Estimates, from a fitted model

# ML-estimated band gap energy [electron volts]; ML-estimated Debye temperature [K]; ML-estimated melting point [kelvins]; ML-estimated volume per atom V₀ [Å³]
Tb2Sm2Cr2SeO8 | 2.24 416 2200 13.72
GaO4Rb5 | 3.24 202 1100 21.7
K0.95Cs0.05F | 10.37 313 1100 19.73
BaAl2B2S7 | 3.74 284 1200 21.8
Tb5Se7 | 1.61 233 2000 24.3
GeSe0.08S0.92 | 1.56 268 870 20.9
Ti0.9Hf0.1Se2 | 0.08 228 1400 22.0
Cu8SiTe0.18Se5.82 | 1.35 229 1200 18.19
GeSe1.8S0.2O6 | 5.21 343 880 13.91
Zn6FeP3N10 | 3.10 588 1600 10.82
Sr2MgO2Cl2 | 5.61 373 1500 17.97
LaNd3S6 (space group P2_1/m) | 2.33 286 1900 24.3
Ba2GaAgS4 | 2.71 238 1500 25.7
Ta2SmBO8 | 4.43 429 1900 11.88
CaHCBrCl4 | 5.42 171 450 24.5
EuLaCuTe3 | 1.29 180 1400 30.6